Surrogate-model predictions

ML-estimated HSE06 predicts that Ta on the Be site complexed with antisite Be on the O sublattice in wurtzite BeO (remark: shallow levels aren't counted) has an acceptor ionization energy (0/-) of 5.68 eV. ML-predicted HSE06 predicts that interstitial Cr complexed with antisite C on the Si sublattice in β-SiC (remark: shallow levels aren't counted) has a (3+/2+) CTL above the VBM of 0.4 eV. estimated HSE06 gives substitutional Sn complexed with substitutional Ag in Si-I (remark: shallow levels aren't counted) a (+/0) CTL above the VBM of 0.2 eV. ML-predicted HSE06 predicts that Nb on the Hf site complexed with F on the O site in baddeleyite-type HfO2 (remark: shallow levels aren't counted) has a (2+/+) CTL above the VBM of 3.39 eV. ML-HSE06 gives N on the O site complexed with Fe on the Al site in alpha-Al2O3 (remark: shallow levels aren't counted) a (-/2-) CTL above the VBM of 5.24 eV. estimated HSE06 gives Ge on Al's site next to Lu on Al's site in wurtzite AlN [P63mc] (remark: shallow levels aren't counted) a (+/-) CTL above the VBM of 4.57 eV. estimated HSE06 predicts that Sc on Si's site next to Sn on Si's site in beta-Si3N4 [P63/m] (remark: shallow levels aren't counted) has a (-/3-) CTL above the VBM of 4.59 eV. estimated HSE06 predicts that a Mo vacancy complexed with Fe on the Mo site in molybdenite (MoS2) [P63/mmc] (remark: shallow levels aren't counted) has an acceptor ionization energy (0/-) of 0.2 eV. ML-estimated HSE06 predicts that N on the P site complexed with Mn on the In site in zinc-blende InP [F-43m] (remark: shallow levels aren't counted) has a (+/0) CTL above the VBM of 0.14 eV. ML-estimated HSE06 predicts that interstitial H next to interstitial Na in MgO [Fm-3m] (remark: shallow levels aren't counted) has a (2+/0) CTL above the VBM of 4.33 eV. ML-HSE06 predicts that S on O's site next to interstitial N in monoclinic ZrO2 [P21/c] (remark: shallow levels aren't counted) has a (6+/5+) CTL above the VBM of 0.8 eV. estimated HSE06 predicts that Ga on As's site next to Y on Ga's site in zinc-blende GaAs [F-43m] (remark: shallow levels aren't counted) has a (+/0) CTL above the VBM of 0.21 eV. estimated HSE06 predicts that C on O's site next to Li on Zr's site in HfZrO4 [Pc] (an ordered alloy) (remark: shallow levels aren't counted) has a (3+/+) CTL above the VBM of 2.81 eV. estimated HSE06 gives Sc on the Si site complexed with Be on the Si site in low quartz (SiO2) (remark: shallow levels aren't counted) a (2-/3-) CTL above the VBM of 4.81 eV. estimated HSE06 predicts that Ti on the Ge site complexed with Ti on the Ge site in hexagonal GeO2 (remark: shallow levels aren't counted) has a (+/0) CTL above the VBM of 0.6 eV. estimated HSE06 gives interstitial Be complexed with N on the O site in rutile (TiO2) (remark: shallow levels aren't counted) a (8+/7+) CTL above the VBM of 0.29 eV.